Predictions of a model fitted to DFT for known or invented materials.

compound; functional; remark; static relative permittivity
amorphous Zr65C20H9O6 at 2.474 g/cm³; ML-r2SCAN meta-GGA; a learned potential made the glass; 17.3